Predictions of a model fitted to DFT for possibly hypothetical materials (not calculations)

| crystal | theory | remark | Schottky barrier to the valence band [eV] |
|---|---|---|---|
| CoGa$_{3}$ contact on Ga$_{2}$AsSb(001) | ML-r2SCAN with HSE06 band edges | this method failed a lab check | 0.25 |